# Approximate values from a learned model for materials that may not exist (not simulated directly)

ML-r2SCAN meta-GGA predicts that ScPd2Ge [Cmcm, No. 63] has a plasma frequency of 3.85 eV.
ML-r2SCAN meta-GGA predicts that Sc3Mg2Pd3 [P63/mcm, No. 193] has a plasma frequency of 2.87 eV.
ML-r2SCAN meta-GGA gives Zr3InC [Pm-3m, No. 221] a plasma frequency of 3.43 eV.
ML-r2SCAN meta-GGA gives Rh2In9 [P21/c, No. 14] a plasma frequency of 3.34 eV.
ML-r2SCAN meta-GGA gives Sr2MgNi3As4 [P-4m2, No. 115] a plasma frequency of 3.34 eV.
ML-r2SCAN meta-GGA gives YMg8Cu4 [I4/mmm] a plasma frequency of 4.63 eV.
ML-r2SCAN meta-GGA predicts that Nb2CrFe [P-6m2, No. 187] has a plasma frequency of 3.62 eV.
ML-r2SCAN meta-GGA gives AuSn5Ge [Cm] a plasma frequency of 4.60 eV.
ML-r2SCAN meta-GGA gives Ta7ZnGa2Si2B13 [Pm, No. 6] a plasma energy in r2SCAN of 3.68 eV.
ML-r2SCAN meta-GGA predicts that Y2Ti4Ga3C3 [C2/c, No. 15] has a plasma frequency of 2.57 eV.
ML-r2SCAN+rVV10, from the Fermi surface predicts that Ba8GaBiBr6 [P2, No. 3] has a mean plasma frequency of 1.68 eV.
ML-r2SCAN meta-GGA predicts that Zr5Mn4Ir [P4/mmm] has a plasma frequency of 3.21 eV.